Properties predicted by machine learning for real and hypothetical materials (not first-principles results):

Calculations on an A15 W (111)/Al<sub>5</sub>C<sub>3</sub>N (0001) Schottky contact with ML-r2SCAN+rVV10 with HSE06 band edges (remark: this method failed a lab check) yield an electron barrier of 0.57 eV.
With ML-r2SCAN+rVV10 with HSE06 band edges, we obtain for a Ni<sub>3</sub>Si (100)/KPrTe<sub>2</sub> (10-11) Schottky contact, lattice match 4 (remark: this method failed a lab check; 4f levels left out) an electron barrier of 0.53 eV.
Calculations on a NiAl (110)/SiO<sub>2</sub> (001) [P4<sub>1</sub>2<sub>1</sub>2] Schottky contact with ML-r2SCAN+rVV10 with HSE06 band edges (remark: this method failed a lab check) yield an electron barrier of 3.30 eV.
Calculations on Pm-3m VIr3(111) on C2/c Y2SiO5(11-1) with ML-r2SCAN+rVV10 with HSE06 band edges (remark: this method failed a lab check) yield an electron barrier of 2.81 eV.
With ML-r2SCAN+rVV10 with HSE06 band edges, we obtain for a HfB<sub>2</sub> (0001)/hexagonal MoS<sub>2</sub> (0001) Schottky contact (remark: this method failed a lab check) an electron barrier of 0.63 eV.
With ML-r2SCAN+rVV10 with HSE06 band edges, we obtain for a TaS<sub>2</sub> (0001)/monoclinic BiVO<sub>4</sub> (110) Schottky contact (remark: this method failed a lab check) an electron barrier of 2.40 eV.
Calculations on a Co<sub>2</sub>MnAl (100)/Gd<sub>3</sub>GaO<sub>6</sub> (110) Schottky contact with ML-r2SCAN+rVV10 with HSE06 band edges (remark: this method failed a lab check; 4f levels left out) yield an electron barrier of 1.87 eV.
With ML-r2SCAN+rVV10 with HSE06 band edges, we obtain for Fm-3m GdSb(100) on R-3m CuAlO2(01-12) (remark: this method failed a lab check; 4f levels left out) an electron barrier of 1.26 eV.
Calculations on I4/m Ti5Se4(100) on P4mm BaTiO3(210) with ML-r2SCAN+rVV10 with HSE06 band edges (remark: this method failed a lab check) yield an electron barrier of 0.06 eV.
Calculations on a Cu (111)/BiOCl (001) Schottky contact, lattice match 2 with ML-r2SCAN+rVV10 with HSE06 band edges (remark: this method failed a lab check) yield an electron barrier of -0.33 eV.
Calculations on a Ti<sub>2</sub>GaN (0001)/InN (10-10) Schottky contact with ML-r2SCAN+rVV10 with HSE06 band edges (remark: this method failed a lab check) yield an electron barrier of -0.73 eV.
Calculations on an IrO<sub>2</sub> (100)/ZrCoBi (100) Schottky contact with ML-r2SCAN+rVV10 with HSE06 band edges (remark: this method failed a lab check) yield an electron barrier of 0.72 eV.
With ML-r2SCAN+rVV10 with HSE06 band edges, we obtain for R-3m Bi(0001) on R-3m MgB9N(0001) (remark: this method failed a lab check) an electron barrier of 1.16 eV.
Calculations on a hexagonal NbN (10-10)/Ag<sub>4</sub>SiO<sub>4</sub> (110) Schottky contact with ML-r2SCAN+rVV10 with HSE06 band edges (remark: this method failed a lab check) yield an electron barrier of 0.83 eV.
Calculations on a Pd<sub>3</sub>S (001)/Cu<sub>2</sub>HgSiS<sub>4</sub> (010) Schottky contact with ML-r2SCAN+rVV10 with HSE06 band edges (remark: this method failed a lab check) yield an electron barrier of 0.66 eV.
Calculations on a TiSi (110)/BaSiO<sub>3</sub> (001) Schottky contact with ML-r2SCAN+rVV10 with HSE06 band edges (remark: this method failed a lab check) yield an electron barrier of 1.51 eV.
With ML-r2SCAN+rVV10 with HSE06 band edges, we obtain for a V (110)/MgBe<sub>2</sub>N<sub>2</sub> (0001) Schottky contact (remark: this method failed a lab check) an electron barrier of 2.77 eV.
With ML-r2SCAN+rVV10 with HSE06 band edges, we obtain for a MoB (001)/AgI (100) Schottky contact (remark: this method failed a lab check) an electron barrier of 1.12 eV.
With ML-r2SCAN+rVV10 with HSE06 band edges, we obtain for an In (001)/Ba<sub>3</sub>In<sub>2</sub>O<sub>6</sub> (001) Schottky contact (remark: this method failed a lab check) an electron barrier of -0.36 eV.
With ML-r2SCAN+rVV10 with HSE06 band edges, we obtain for P4/mmm TiAl(110) on C2/c BiVO4(010) (remark: this method failed a lab check) an electron barrier of 0.27 eV.
Calculations on a ThIr<sub>5</sub> (10-10)/CdUO<sub>4</sub> (010) Schottky contact with ML-r2SCAN+rVV10 with HSE06 band edges (remark: this method failed a lab check) yield an electron barrier of 0.61 eV.
With ML-r2SCAN+rVV10 with HSE06 band edges, we obtain for a Ru (10-11)/SrMg<sub>2</sub>Bi<sub>2</sub> (10-11) Schottky contact (remark: this method failed a lab check) an electron barrier of 0.26 eV.
With ML-r2SCAN+rVV10 with HSE06 band edges, we obtain for a β-Co (100)/CaHI (001) Schottky contact (remark: this method failed a lab check) an electron barrier of 0.83 eV.
Calculations on a Gd<sub>2</sub>BiO<sub>2</sub> (001)/cubic CdSe (110) Schottky contact with ML-r2SCAN+rVV10 with HSE06 band edges (remark: this method failed a lab check; 4f levels left out) yield an electron barrier of -0.40 eV.
With ML-r2SCAN+rVV10 with HSE06 band edges, we obtain for P63/mmc Co(10-10) on P4/nmm LaCuOS(001) (remark: this method failed a lab check) an electron barrier of 1.89 eV.
Calculations on a Cu (111)/Na<sub>3</sub>OCl (100) Schottky contact, lattice match 2 with ML-r2SCAN+rVV10 with HSE06 band edges (remark: this method failed a lab check) yield an electron barrier of 0.88 eV.
Calculations on Fm-3m Cu(111) on P-3m1 Nd2O2Se(0001) with ML-r2SCAN+rVV10 with HSE06 band edges (remark: this method failed a lab check; 4f levels left out) yield an electron barrier of 1.37 eV.
With ML-r2SCAN+rVV10 with HSE06 band edges, we obtain for Pm-3m LaPd3(110) on Pnma BaSi2O5(100), fit 2 (remark: this method failed a lab check) an electron barrier of 1.50 eV.
With ML-r2SCAN+rVV10 with HSE06 band edges, we obtain for Im-3m Nb(110) on P-3m1 SrMg2Sb2(0001) (remark: this method failed a lab check) an electron barrier of 0.24 eV.
Calculations on a MgPd (110)/PbS (110) Schottky contact with ML-r2SCAN+rVV10 with HSE06 band edges (remark: this method failed a lab check) yield an electron barrier of -0.24 eV.
Calculations on a Co<sub>2</sub>FeAl (100)/RbAlF<sub>4</sub> (001) Schottky contact with ML-r2SCAN+rVV10 with HSE06 band edges (remark: this method failed a lab check) yield an electron barrier of 5.03 eV.
Calculations on a V<sub>2</sub>GaC (0001)/CdTe (110) Schottky contact with ML-r2SCAN+rVV10 with HSE06 band edges (remark: this method failed a lab check) yield an electron barrier of -0.18 eV.